Estimates for ideal, clean interfaces

When orthorhombic MoGe2(100)/tetragonal Sn(101) is calculated with ML-r2SCAN+rVV10, the work of separation W_sep is 1.99 J m⁻².
We ran ML-r2SCAN+rVV10 on tetragonal AgAlSe2(101)/orthorhombic Cs2Se3(110) and found that its work of separation W_sep is 0.53 J m⁻².
We ran ML-r2SCAN+rVV10 on orthorhombic IrGe(001)/cubic Si(100) (remark: this method failed a lab check: work of separation) and found that its work of separation W_sep is 2.56 J m⁻².
When tetragonal SnO2(110)/cubic CdF2(110) is calculated with ML-r2SCAN+rVV10, the work of separation W_sep is 1.36 J m⁻².
We ran ML-r2SCAN+rVV10 on orthorhombic ScAlN2(100) [wurtzite (11-20)]/hexagonal perovskite Ba5Nb4O15(0001) and found that its work of separation W_sep is 1.15 J m⁻².
When hexagonal close-packed Lu(10-10)/TiO2(112) [I41/amd] is calculated with ML-r2SCAN+rVV10 (remark: this method failed a lab check: work of separation), the work of separation W_sep is 2.9 J m⁻².
When body-centered cubic Mo(100)/hexagonal YGa2(10-11) is calculated with ML-r2SCAN+rVV10, the work of separation W_sep is 3.36 J m⁻².
We ran ML-r2SCAN+rVV10 on hexagonal NiSb(10-10)/orthorhombic Ge2ON2(100) (remark: this method failed a lab check: work of separation) and found that its work of separation W_sep is 1.7 J m⁻².
We ran ML-r2SCAN+rVV10 on P63/mmc Pm(0001) on Im-3m Na(110) and found that its work of separation W_sep is 0.94 J m⁻².
We ran ML-r2SCAN+rVV10 on cubic ZrIr3(110)/orthorhombic Pd2B(110) and found that its work of separation W_sep is 3.57 J m⁻².
When hexagonal ZnO(10-10)/ferroelectric orthorhombic HfO2(100) is calculated with ML-r2SCAN+rVV10, the work of separation W_sep is 1.76 J m⁻².
When orthorhombic ScGe2(010)/orthorhombic Sr3Sn2O7(100) is calculated with ML-r2SCAN+rVV10 (remark: this method failed a lab check: work of separation), the work of separation W_sep is 1.04 J m⁻².
When RuAl(110) on MoN(0001) (δ-MoN structure) is calculated with ML-r2SCAN+rVV10 (remark: this method has passed no lab check, and failed one on pairs that react), the work of separation W_sep is 3.49 J m⁻².
When Pm-3m CsCl(110) on Pm-3m SrZrO3(110) is calculated with ML-r2SCAN+rVV10, the work of separation W_sep is 0.81 J m⁻².
When CuZn(110) on ZrO2(110) (polar orthorhombic hafnia structure) is calculated with ML-r2SCAN+rVV10 (remark: this method failed a lab check: a work of adhesion's change between two substrates), the work of separation W_sep is 1.27 J m⁻².
We ran ML-r2SCAN+rVV10 on β-Co(110)/rhombohedral GeSb2Te4(0001) (remark: this method failed a lab check: work of separation) and found that its work of separation W_sep is 1.74 J m⁻².